Estimates from a network trained on simulations for known or invented materials

I4/mmm Gd2BiO2(001) on Fm-3m KBr(100); ML-r2SCAN+rVV10 with HSE06 band edges (remark: this method failed a lab check; 4f levels left out); electron barrier 0.70 eV